Properties predicted by machine learning for known or invented materials:

At the ML-RPBE level, the (100) V7NbN8 surface in Fm-3m, no. 225 shows an adsorption energy of S by RPBE of -0.71 eV.
At the ML-r2SCAN+rVV10 level, Fm-3m Au(111) on Pnnm FeP2(101) (remark: this method failed a lab check) shows a work of separation of 2.29 J/m².
At the ML model of the study of adsorption in HSE06 (starting from r2SCAN's structures) level, the (610) Pt2Ir surface in Pmma, no. 51 shows an adsorption energy of CO by HSE06 of -2.13 eV.
According to ML-DFT-r2SCAN, the (010) surface of NdS2 in P21/c (remark: 4f levels left out) has an ionization potential of 5.23 eV.
According to ML-r2SCAN with hybrid band edges, a film of Si0.7Hf0.3O1.71N0.19 on Si (remark: a learned potential made the glass; this method failed a lab check) has an electron barrier of 2.21 eV.
At the ML-r2SCAN+rVV10 level, Ir(111) on top of Ti5Si3(10−10) (Mn5Si3 structure) (remark: this method failed a lab check) shows a work of separation of 5.35 J/m².
At the ML-DFT-r2SCAN level, melt-quenched amorphous 79P2O5–21La2O3 (mol%) (remark: a learned potential made the glass) shows a static dielectric constant of 7.36.
According to ML-DFT-r2SCAN, a neutral vacant Ti site (Va_Ti) in SrTiO3 in Amm2, no. 38 (Ti-rich) has a formation energy of 14.21 eV.